# Estimates from a network trained on simulations for materials that may not exist (not calculations)

When substitutional Ni on the Sn site (Ni_Sn) in SrCaHgSn intermetallic (P4/nmm) is calculated with ML-hybrid DFT (HSE06) (remark: further charges may be stable), the ε(0/-1) − E_v is 0.08 eV.
When Si vacancy in MgSiN2 (I-42d) is calculated with ML-hybrid DFT (HSE06) (remark: further charges may be stable), the ε(0/-1) − E_v is 2.73 eV.
We ran ML-r²SCAN with HSE06 band edges on substitutional O on the Se site (O_Se) in LiGeSe2 (P-1) (remark: further charges may be stable) and found that its ε(0/-1) − E_v is 1.99 eV.
When substitutional Pa on the O site (Pa_O) in Rb2SnAs2O6 (R-3m) is calculated with ML-r²SCAN with HSE06 band edges (remark: further charges may be stable), the ε(0/-1) − E_v is 3.23 eV.
When S on Be's site in Er3BeCrS7 (P63) is calculated with ML-r²SCAN with HSE06 band edges (remark: further charges may be stable; 4f levels left out), the ε(0/-1) − E_v is 1.32 eV.
When substitutional Al on the Ba site (Al_Ba) in Ba4Ga2O7 (barium gallium oxide) (P2_1/c) is calculated with ML-DD-RSH-CAM (remark: further charges may be stable), the ε(0/-1) − E_v is 5.09 eV.
When substitutional Sc on the Mg site (Sc_Mg) in MgZnSeS (R3m) is calculated with ML-hybrid DFT (HSE06) (remark: further charges may be stable), the ε(0/-1) − E_v is 3.13 eV.
We ran ML-hybrid DFT (HSE06) on a N-on-Al antisite (N_Al) in ordered Ga0.5Al0.5N (Pmc2_1) (remark: further charges may be stable) and found that its ε(0/-1) − E_v is 2.53 eV.
When N on O's site in ScAlTiO5 (C2/c) is calculated with ML-r²SCAN with HSE06 band edges (remark: further charges may be stable), the ε(0/-1) − E_v is 1.95 eV.
We ran ML-hybrid DFT (HSE06) on substitutional Si on the As site (Si_As) in Ti2RhIrAs2 (titanium rhodium iridium arsenide) (Pm) (remark: further charges may be stable) and found that its ε(0/-1) − E_v is 0.00 eV.
When S vacancy in La3NiGaS7 (P63) is calculated with ML-r²SCAN+rVV10 with HSE06 band edges (remark: further charges may be stable), the ε(0/-1) − E_v is 2.30 eV.
When substitutional Ge on the vanadium site (Ge_V) in Na2V4O11 (sodium vanadium oxide) (C2) is calculated with ML-r²SCAN with HSE06 band edges (remark: further charges may be stable), the ε(0/-1) − E_v is 1.42 eV.
We ran ML-DD-RSH-CAM on an Ag-on-Mg antisite (Ag_Mg) in AgMg2GaSe4 (silver magnesium gallium selenide) (Pnma) (remark: further charges may be stable) and found that its ε(0/-1) − E_v is 1.07 eV.
When substitutional N on the O site (N_O) in BaNdAlO4 (barium neodymium aluminum oxide) (I4mm) is calculated with ML-r²SCAN with HSE06 band edges (remark: further charges may be stable; 4f levels left out), the ε(0/-1) − E_v is 1.93 eV.
We ran ML-r²SCAN+rVV10 with HSE06 band edges on N on Sb's site in Ag3SbSe4 (Pmn21) (remark: further charges may be stable) and found that its ε(0/-1) − E_v is 0.52 eV.
We ran ML-DD-RSH-CAM on substitutional N on the S site (N_S) in SrLaAgSe2S (Cmcm) (remark: further charges may be stable) and found that its ε(0/-1) − E_v is 0.63 eV.
We ran ML-r²SCAN with HSE06 band edges on substitutional Al on the Ge site (Al_Ge) in BaGa2Ge2SO11 (C2/c) (remark: further charges may be stable) and found that its ε(0/-1) − E_v is 1.66 eV.
When the H interstitial (H_i) in CaAs (calcium arsenide) (P-62m) is calculated with ML-hybrid DFT (HSE06) (remark: further charges may be stable), the ε(0/-1) − E_v is 0.03 eV.
We ran ML-r²SCAN with HSE06 band edges on substitutional N on the O site (N_O) in tin(IV) oxide (Pbcn) (remark: further charges may be stable) and found that its ε(0/-1) − E_v is 2.83 eV.
We ran ML-r²SCAN with HSE06 band edges on Al on Si's site in Ca2Mg2GeSi (P4mm) (remark: further charges may be stable) and found that its ε(0/-1) − E_v is 0.03 eV.
We ran ML-hybrid DFT (HSE06) on substitutional N on the O site (N_O) in Bi2S6O21 (P-1) (remark: further charges may be stable) and found that its ε(0/-1) − E_v is 1.87 eV.
We ran ML-DD-RSH-CAM on substitutional Cd on the Ga site (Cd_Ga) in ordered In0.75Ga0.25P (P-43m) (remark: further charges may be stable) and found that its ε(0/-1) − E_v is 0.04 eV.
When substitutional Li on the Sr site (Li_Sr) in distrontium silicate (P2_1/c) is calculated with ML-r²SCAN with HSE06 band edges (remark: further charges may be stable), the ε(0/-1) − E_v is 1.41 eV.
When substitutional N on the O site (N_O) in barium metasilicate (C2/c) is calculated with ML-r²SCAN with HSE06 band edges (remark: further charges may be stable), the ε(0/-1) − E_v is 2.47 eV.
We ran ML-hybrid DFT (HSE06) on a P interstitial (P_i) in ordered In0.5Al0.5P (I-42d) (remark: further charges may be stable) and found that its ε(0/-1) − E_v is 1.42 eV.
We ran ML-DD-RSH-CAM on substitutional N on the Te site (N_Te) in ordered MgTe0.5Se0.5 (Cm) (remark: further charges may be stable) and found that its ε(0/-1) − E_v is 0.60 eV.
When a N vacancy defect (Vac_N) in CaGe4N2H4Br2 (C2/m) is calculated with ML-DD-RSH-CAM (remark: further charges may be stable), the ε(0/-1) − E_v is 1.73 eV.
We ran ML-r²SCAN with HSE06 band edges on a N vacancy defect (Vac_N) in La(SeN2)F (Cmcm) (remark: further charges may be stable) and found that its ε(0/-1) − E_v is 2.06 eV.
We ran ML-r²SCAN with HSE06 band edges on substitutional Fe on the C site (Fe_C) in C19H10O3 (P-1) (remark: further charges may be stable) and found that its ε(0/-1) − E_v is 2.02 eV.
When a S-on-Bi antisite (S_Bi) in Bi2Se2S (R-3m) is calculated with ML-hybrid DFT (HSE06) (remark: further charges may be stable), the ε(0/-1) − E_v is 0.44 eV.
When an Ag vacancy defect (Vac_Ag) in Ag2Mo2Se7 (silver molybdenum selenide) (P-1) is calculated with ML-r²SCAN with HSE06 band edges (remark: further charges may be stable), the ε(0/-1) − E_v is 0.12 eV.
When substitutional Nd on the Os site (Nd_Os) in osmium sesquisilicide (P-4c2) is calculated with ML-r²SCAN+rVV10 with HSE06 band edges (remark: further charges may be stable; 4f levels left out), the ε(0/-1) − E_v is 0.51 eV.